Learned estimates of DFT results for real and hypothetical materials:

MoAl5 in contact with diamond(111) by ML-r2SCAN with HSE06 band edges (remark: this method failed a lab check) → electron injection barrier 4.37 eV
YTe on Si(111), with segregated Ag by ML-r2SCAN with HSE06 band edges (remark: this method failed a lab check) → electron injection barrier 0.41 eV